Machine-learning estimates for known or invented materials:

ML-DFT (r2SCAN) gives the (01-12) surface of ReNbO6 in R-3 an adsorption energy of NH3 by r2SCAN of -1.20 eV.

ML-HSE06 with spin–orbit coupling predicts that Al0.25Ga0.75As0.25Sb0.75/Al0.125Ga0.875Sb on AlAs0.25Sb0.75(001) (remark: this method failed a lab check) has an electron barrier from the first layer into the second of 0.15 eV.